Machine-learning estimates, not calculations

Q: What does surrogate HSE06 give for Y replacing Hf complexed with a native O interstitial in hafnium zirconate (Pc) (an ordered alloy)?
A: The complex binding energy (positive if bound) for (Y_Hf-Oᵢ)⁺² from Y_Hf⁰ + Oᵢ⁺² is 0.67 eV.

Q: What does ML-predicted HSE06 give for N on Si's site next to interstitial Cr in diamond cubic Si (Fd-3m)?
A: The complex binding energy (positive if bound) for (N_Si-Crᵢ)⁺¹ from N_Si⁰ + Crᵢ⁺¹ is 1.19 eV.

Task: estimate the ML-predicted HSE06 result for Be replacing Al complexed with Hf replacing Al in sapphire (aluminum(III) oxide).
Answer: complex binding energy (positive if bound) for (Be_Al-Hf_Al)⁰ from Be_Al⁻¹ + Hf_Al⁺¹ 0.83 eV

Task: estimate the surrogate HSE06 result for As replacing N complexed with Hf replacing B in boron nitride (F4̄3m).
Answer: complex binding energy (positive if bound) for (As_N-Hf_B)⁺³ from As_N⁺² + Hf_B⁺¹ -0.64 eV

Q: What does ML-predicted HSE06 give for As replacing Mg complexed with S replacing O in periclase (magnesium monoxide)?
A: The complex binding energy (positive if bound) for (As_Mg-S_O)⁺¹ from As_Mg⁺¹ + S_O⁰ is 0.9 eV.

Task: estimate the ML-predicted HSE06 result for Na on Si's site next to Zr on Si's site in β-Si3N4 (P63/m).
Answer: complex binding energy (positive if bound) for (Na_Si-Zr_Si)⁻³ from Na_Si⁻³ + Zr_Si⁰ 0.33 eV

Q: What does ML-HSE06 give for Hf replacing In complexed with Sn replacing In in cubic diindium trioxide?
A: The complex binding energy (positive if bound) for neutral pair from neutral constituents is -0.34 eV.

Task: estimate the ML-HSE06 result for Ge replacing Al complexed with a La monovacancy in rhombohedral lanthanum aluminium oxide.
Answer: complex binding energy (positive if bound) for EF at the CBM 0.08 eV

Task: estimate the surrogate HSE06 result for Mg replacing Ga complexed with a Na interstitial in wurtzite gallium mononitride.
Answer: complex binding energy (positive if bound) for (Mg_Ga-Naᵢ)⁰ from Mg_Ga⁻¹ + Naᵢ⁺¹ 0.61 eV

Q: What does ML-estimated HSE06 give for Bi replacing Ge complexed with Y replacing Ge in zinc-blende SiGe (an ordered alloy)?
A: The complex binding energy (positive if bound) for neutral pair from neutral constituents is 1.2 eV.

Task: estimate the ML-predicted HSE06 result for a vacancy of O next to interstitial K in hexagonal La2O3 (P-3m1).
Answer: complex binding energy (positive if bound) for (V_O-Kᵢ)⁻³ from V_O⁻² + Kᵢ⁻¹ 0.68 eV

Q: What does surrogate HSE06 give for Ge replacing Sc complexed with a Sc monovacancy in cubic scandium sesquioxide (Ia3̄)?
A: The complex binding energy (positive if bound) for (Ge_Sc-V_Sc)⁺¹ from Ge_Sc⁺¹ + V_Sc⁰ is 0.76 eV.

Q: What does ML-predicted HSE06 give for Ga replacing C complexed with N replacing C in 4H-carborundum?
A: The complex binding energy (positive if bound) for (Ga_C-N_C)⁰ from Ga_C⁻¹ + N_C⁺¹ is 0.72 eV.

Q: What does ML-HSE06 give for Sn replacing Zn complexed with a native Zn interstitial in wurtzite zinc monoxide (P6₃mc)?
A: The complex binding energy (positive if bound) for (Sn_Zn-Znᵢ)⁺⁴ from Sn_Zn⁺² + Znᵢ⁺² is -1.9 eV.

Q: What does estimated HSE06 give for Sn on Si's site next to interstitial N in alpha-quartz SiO2 (P3221)?
A: The complex binding energy (positive if bound) for (Sn_Si-Nᵢ)⁰ from Sn_Si⁰ + Nᵢ⁰ is 0.37 eV.

Task: estimate the ML-HSE06 result for substitutional P complexed with substitutional Pt in diamond (carbon).
Answer: complex binding energy (positive if bound) for (P_C-Pt_C)⁰ from P_C⁺¹ + Pt_C⁻¹ 1.34 eV